Machine-learning estimates, not calculations

At the ML-predicted r2SCAN+rVV10 level, Pm-3n Nb3Au(100) on P63/mmc AuSn(0001) shows a work of separation of 3.36 J/m².

According to ML-predicted r2SCAN+rVV10, Ama2 Sr2GeSe4(010) on I-42d CuGaS2(110) has a work of separation of 0.7 J/m².

At the ML-predicted r2SCAN+rVV10 level, I4/mcm Ta2Ni(211) on Pm-3m TiRu(100) shows a work of separation of 5.2 J/m².

At the ML-predicted r2SCAN+rVV10 level, hexagonal CdSe(112̄0)/SnO₂(110) shows a work of separation of 0.59 J/m².

At the ML-predicted r2SCAN+rVV10 level, Fm-3m PtSn2(110) on P-31c Ti3O(10-10) shows a work of separation of 2.69 J/m².

At the ML-predicted r2SCAN+rVV10 level, Pd₇Se₂(001)/RbBr(100) (remark: this method failed a lab check: work of separation) shows a work of separation of 0.42 J/m².

According to ML-predicted r2SCAN+rVV10, Rh(100)/ScB₁₂(100) has a work of separation of 5.44 J/m².

At the ML-predicted r2SCAN+rVV10 level, InSb(100)/YPtSb(100) shows a work of separation of 1.37 J/m².

At the ML-predicted r2SCAN+rVV10 level, Mo₂C(111)/ScNbO₄(111̄) (remark: this method failed a lab check: work of separation) shows a work of separation of 2.2 J/m².

At the ML-predicted r2SCAN+rVV10 level, ZrRh₃(110)/Sb₂Te(0001) shows a work of separation of 2.87 J/m².

At the ML-predicted r2SCAN+rVV10 level, the interface between Ca(001) and TiSi(110) (remark: this method has passed no lab check, and failed one on pairs that react) shows a work of separation of 1.82 J/m².

According to ML-predicted r2SCAN+rVV10, TiB(001)/YB₂(101̄1) has a work of separation of 3.38 J/m².

At the ML-predicted r2SCAN+rVV10 level, AlB2-type YSi₂(101̄1)/Ga₂AsP(112) [zincblende (110)] (remark: this method failed a lab check: work of separation) shows a work of separation of 1.01 J/m².

At the ML-predicted r2SCAN+rVV10 level, Tc(0001)/CoSi₂(111) shows a work of separation of 4.18 J/m².

According to ML-predicted r2SCAN+rVV10, BaSnO₃(110)/MgMoO₄(110) has a work of separation of 0.98 J/m².

According to ML-predicted r2SCAN+rVV10, Fd-3m Si(100) on I4/mcm KN3(001) has a work of separation of 0.9 J/m².

According to ML-predicted r2SCAN+rVV10, CuTe(001)/AgScSe₂(101̄0) (remark: this method failed a lab check: work of separation) has a work of separation of 0.34 J/m².

At the ML-predicted r2SCAN+rVV10 level, AlP(100)/MgSe(100) shows a work of separation of 1.15 J/m².

At the ML-predicted r2SCAN+rVV10 level, the interface between Ti(0001) and ZrSi(210) (remark: this method has passed no lab check, and failed one on pairs that react) shows a work of separation of 3.78 J/m².

At the ML-predicted r2SCAN+rVV10 level, AgInS₂(110)/DyCl₃(010) shows a work of separation of 0.22 J/m².

At the ML-predicted r2SCAN+rVV10 level, PmPo(100)/Cu(111) shows a work of separation of 1.84 J/m².

According to ML-predicted r2SCAN+rVV10, the interface between Ni(001) and C54-structured TiSi₂(010) (remark: this method has passed no lab check, and failed one on pairs that react) has a work of separation of 4.87 J/m².

At the ML-predicted r2SCAN+rVV10 level, Pd(111)/BaTiF₆(112̄0) (remark: this method failed a lab check: work of separation) shows a work of separation of 0.46 J/m².

At the ML-predicted r2SCAN+rVV10 level, C2/m TaSb2(20-1) on Fm-3m Mg2Ge(110) (remark: this method failed a lab check: work of separation) shows a work of separation of 1.19 J/m².

At the ML-predicted r2SCAN+rVV10 level, LiBr(100)/ZnSe(100) shows a work of separation of 0.54 J/m².

According to ML-predicted r2SCAN+rVV10, Pt(111) on MoN(10−11) (δ-MoN structure) (remark: this method has passed no lab check, and failed one on pairs that react) has a work of separation of 3.68 J/m².

At the ML-predicted r2SCAN+rVV10 level, YAg(100)/CuAu(110) shows a work of separation of 3.24 J/m².

According to ML-predicted r2SCAN+rVV10, CuAl(001)/SrHg(100) has a work of separation of 2.19 J/m².

According to ML-predicted r2SCAN+rVV10, MoC(112̄0)/SrCO₃(001) (remark: this method failed a lab check: work of separation) has a work of separation of 1.49 J/m².

At the ML-predicted r2SCAN+rVV10 level, Li₃Sb(111)/CdTe(111)B shows a work of separation of 0.99 J/m².

According to ML-predicted r2SCAN+rVV10, Cmcm ZrGe2(010) on Pm-3m RuAl(110) has a work of separation of 3.72 J/m².

At the ML-predicted r2SCAN+rVV10 level, Ba(110) on TiC(001) (rock salt structure) (remark: this method has passed no lab check, and failed one on pairs that react) shows a work of separation of 1.38 J/m².